Estimates, from a fitted model

For each compound: ML-estimated volume per atom [Å³ per atom]; ML-estimated bulk modulus K [GPa]; ML-estimated Debye temperature [kelvin]; ML-estimated thermal conductivity [W m⁻¹ K⁻¹]
Mn6Cs4O13 16.24 55 291 2.3
ZnGe2B2O8 10.46 125 566 5.2
PtAgBa3O6 16.26 98 280 1.3
HfP2C3NO6F 17.09 27.5 297 3.9
VSrAsO6 12.94 92 439 3.6
MgNaP2HO7 10.88 60 543 2.1
BiIn3Nd9Na3S21 22.7 62 266 0.8
NaInH8N4 10.34 25.2 368 2.9
CeRb5Co2Br12O24 18.46 23.0 190 1.1
AlDyTe 26.0 54 236 11
Pmmn Fe0.3Pt2.7Sb 16.40 203 218 5.2
Cd2ZnMgSe4 26.1 54 214 2.5
ZnSrAsF 19.33 62 323 2.3
Co8TeV2O16 10.97 141 461 2.9
GaSb0.54As0.46 25.5 65 299 12
Pt13Al4Tb6 18.29 153 256 15
NaBrGeO5 13.97 41.9 353 2.1
CoKBr3 28.5 17.1 150 0.9
LuNaRb2Br6 34.3 17.2 146 0.63
InZnLi2F7 11.63 63 378 2.3
PrYV2O8 14.01 118 418 6.3
Cmcm RbTbZnTe3 34.2 22.1 157 0.9
H8Au6N2O9F2 12.24 29.8 177 0.9
Fd-3m Co3Mo3C0.85N0.15 11.85 322 488 3.9